Surrogate-model predictions

We ran ML-estimated r2SCAN+rVV10 on Cu(100) on top of NaI(100) (remark: this method failed a lab check: work of separation) and found that its interfacial work of separation is 0.5 J/m2. When C2/m Ni3Sn4(20-1) on P-3m1 La2O2S(0001) is calculated with ML-estimated r2SCAN+rVV10 (remark: this method failed a lab check: work of separation), the interfacial work of separation is 0.85 J/m2. We ran ML-estimated r2SCAN+rVV10 on ScPd3(111) on top of Ta(110) and found that its interfacial work of separation is 4.26 J/m2. We ran ML-estimated r2SCAN+rVV10 on WTe2(001) on top of CaCrO4(110) (remark: this method failed a lab check: work of separation) and found that its interfacial work of separation is 0.25 J/m2. When Ni(111) on LaScO3(100) (orthorhombic perovskite structure) is calculated with ML-estimated r2SCAN+rVV10 (remark: this method failed a lab check: a work of adhesion's change between two substrates), the interfacial work of separation is 1.57 J/m2. We ran ML-estimated r2SCAN+rVV10 on Pb(001) on WB(110) (α-MoB structure) (remark: this method has passed no lab check, and failed one on pairs that react) and found that its interfacial work of separation is 1.46 J/m2. We ran ML-estimated r2SCAN+rVV10 on MoP(10-10) on top of Nb3B4(001) and found that its interfacial work of separation is 5.05 J/m2. When Pm-3m PrCd(111) on P63/mmc Ti(10-11) is calculated with ML-estimated r2SCAN+rVV10, the interfacial work of separation is 2.66 J/m2. When Pnma Ru4Si3(001) on I4/mcm Ni2B(101) is calculated with ML-estimated r2SCAN+rVV10, the interfacial work of separation is 4.07 J/m2. We ran ML-estimated r2SCAN+rVV10 on the Pd(111)–Sn-terminated 211 MAX-structured Ti2SnC(0001) interface (remark: this method has passed no lab check, and failed one on pairs that react) and found that its interfacial work of separation is 3.66 J/m2. We ran ML-estimated r2SCAN+rVV10 on LaSn3(111) on top of FeAs2(001) (remark: this method failed a lab check: work of separation) and found that its interfacial work of separation is 1.77 J/m2. When Ti(0001) on top of MnPd(001) is calculated with ML-estimated r2SCAN+rVV10, the interfacial work of separation is 4.4 J/m2. When Ba2NF(01-12) on top of Nd2O2Se(0001) is calculated with ML-estimated r2SCAN+rVV10, the interfacial work of separation is 0.47 J/m2. When ZnTe(110) on top of Gd3NbO7(100) is calculated with ML-estimated r2SCAN+rVV10, the interfacial work of separation is 0.94 J/m2. We ran ML-estimated r2SCAN+rVV10 on the Li(110)–N-terminated TaN(11−21) (ε-TaN type) interface (remark: this method has passed no lab check, and failed one on pairs that react) and found that its interfacial work of separation is 2.55 J/m2. When LaTe(100) on top of Cu2GeTe3(010) is calculated with ML-estimated r2SCAN+rVV10, the interfacial work of separation is 1.02 J/m2.